ML estimates for real and hypothetical materials (not first-principles results):

ML-r²SCAN+rVV10 run on P6_3mc CdSe(0001)A covered by P6_3/mmc WS2(0001) (remark: this method failed a lab check) finished: work of separation = 0.3 J/m²
ML-r²SCAN+rVV10 run on P-4m2 InGaAs2(100) [zincblende (110)] covered by Pm-3n Nb3Sn(110) (remark: this method failed a lab check) finished: work of separation = 3.3 J/m²
ML-r²SCAN+rVV10 run on Imma MgB7(011) covered by R3m NiS(02-21) (remark: this method failed a lab check) finished: work of separation = 2.3 J/m²
ML-r²SCAN+rVV10 run on Pnnm PtO2(110) covered by P2/c LuTaO4(010) (remark: this method failed a lab check) finished: work of separation = 1.4 J/m²
ML-r²SCAN+rVV10 run on P4_2/mnm MgF2(110) covered by Fm-3m LiCl(100) (remark: this method failed a lab check) finished: work of separation = 0.4 J/m²
ML-r²SCAN+rVV10 run on P6_3/mmc MoS2(0001) covered by P6_3/mmc Ho(0001) (remark: this method failed a lab check) finished: work of separation = 1.7 J/m²
ML-r²SCAN+rVV10 run on Pnma GeSe(001) covered by I4/mmm Ba2ZnN2(001) (remark: this method failed a lab check) finished: work of separation = 0.8 J/m²
ML-r²SCAN+rVV10 run on Pm-3m BaZrO3(100) covered by P4_12_12 TeO2(101) (remark: this method failed a lab check) finished: work of separation = 1.1 J/m²